Surrogate-model predictions for possibly hypothetical materials (not first-principles results)

1. SnPd2Ca2 (Fdd2), (101)-oriented surface: ML-r2SCAN meta-GGA γ_surf 0.9 J/m²
2. WAgF3 (P212121), (001) surface: ML-r2SCAN+U γ_surf 0.3 J/m²
3. R-3m Th3N4(0001)/F-43m AlSb(100) interface: ML-r2SCAN+rVV10 (remark: this method failed a lab check) work of separation (WoS) 1.4 J/m²
4. amorphous Co76B22P2: ML-r2SCAN meta-GGA (remark: a learned potential made the glass; the modulus is about 15% above a fully relaxed glass's) E-modulus 183 GPa